formula & symmetry & method & interband imaginary permittivity ε″ at 5 eV \\
\hline
Mg3Zr2Ti6Al9Zn & No. 123 & ML-r²SCAN & 11.3 \\
Hf8RhPt3 & No. 123 & ML-r²SCAN & 11.1 \\
Ta3InBS6 & No. 187 & ML-r²SCAN+rVV10 & 11.3 \\
Ag3Zn4Au & No. 51 & ML-r²SCAN & 3.21 \\
Ca5LaTe6 & No. 12 & ML-r²SCAN+rVV10 & 7.79 \\
Ti3Ru2Rh & P2/m & ML-r²SCAN & 13.9 \\
Nb3AlB4 & No. 47 & ML-r²SCAN & 11.9 \\
Ba3Mg3IrPt2 & No. 189 & ML-r²SCAN & 4.20 \\
La6CoNiIn2 & No. 2 & ML-r²SCAN & 6.17 \\
Ce3Co7Ge6Pd2 & C2/m & ML-r²SCAN & 9.1 \\
LaNiCaTl2 & P4/nmm & ML-r²SCAN & 5.63 \\
PuSc & No. 123 & ML-r²SCAN & 6.25 \\
CaCuZn3 & No. 63 & ML-r²SCAN & 4.24 \\
HfZr3Zn5Ni16Pd15 & Cm & ML-r²SCAN & 7.45 \\
La3Pd2Mg4 & No. 12 & ML-r²SCAN & 5.02 \\
CaRhB & No. 187 & ML-r²SCAN & 3.97 \\
PdPtAl & No. 6 & ML-r²SCAN & 6.37 \\
YNb2Al2Co27Ge4 & No. 215 & ML-r²SCAN & 7.96 \\
SiNbIr6 & No. 123 & ML-r²SCAN & 12.3 \\
ZrNb2Fe5 & No. 166 & ML-r²SCAN & 10.3 \\
BaAu4As2 & No. 12 & ML-r²SCAN+rVV10 & 6.92 \\
SrAl3BAs & No. 63 & ML-r²SCAN & 8.45 \\
La2Rh3AuSi4 & No. 115 & ML-r²SCAN & 8.02 \\
Ca3Mg2RhIr2Zn & No. 1 & ML-r²SCAN & 4.04 \\